formula	symmetry	theory	Debye temperature [K]
La4Sc2Sb3As3	Amm2	ML-r2SCAN+rVV10	273
HoNi3Ge2	P6/mmm	ML-r2SCAN meta-GGA	364
beryllium molybdenum oxide (BeMo₂O₄)	No. 36	ML-r2SCAN+U	554
SrCa₃Cu₄ intermetallic	No. 156	ML-r2SCAN+rVV10	214
PbTa₂(AsO₄)₂(OH)₂	No. 12	ML-r2SCAN+U	322
Gd3MgSi3C4	P2/m	ML-r2SCAN meta-GGA	459
francium potassium iron fluoride (Fr₂KFeF₆)	No. 225	ML-r2SCAN+U	226
strontium tungsten arsenide (Sr₇WAs₈)	No. 155	ML-r2SCAN meta-GGA	251
LaPdLu intermetallic	No. 62	ML-r2SCAN meta-GGA	165
Zr₃IrGe₂Zn₃	No. 189	ML-r2SCAN meta-GGA	377
BaMnC	P4/nmm	ML-r2SCAN+rVV10	235
GdTaO4	P2/c	ML-r2SCAN meta-GGA	418
strontium lanthanum silver sulfide (SrLaAgS₃)	No. 62	ML-r2SCAN+rVV10	275
PtCu intermetallic	No. 187	ML-r2SCAN meta-GGA	313
Nd₄P₅Si₄O₂₂	No. 2	ML-r2SCAN+U	438
Zr₂Co₂Zn intermetallic	No. 127	ML-r2SCAN meta-GGA	336
In2O	I41/acd	ML-r2SCAN meta-GGA	189
RaAg(SeO₃)₂	No. 15	ML-r2SCAN meta-GGA	199
Mg₁₀Ga₂₂IrPd₇ intermetallic	No. 12	ML-r2SCAN meta-GGA	296
potassium rubidium tin phosphide (KRb₃Sn₄P₄)	No. 205	ML-r2SCAN+rVV10	186
Ba₆AlSn₄Au₄ intermetallic	No. 69	ML-r2SCAN meta-GGA	162
BaZr₂Nb₂Mo₃Pt₃	No. 191	ML-r2SCAN meta-GGA	284
lanthanum nitride (La₄N₅)	No. 87	ML-r2SCAN meta-GGA	340
Y₂CoRhSn₄ intermetallic	No. 38	ML-r2SCAN meta-GGA	266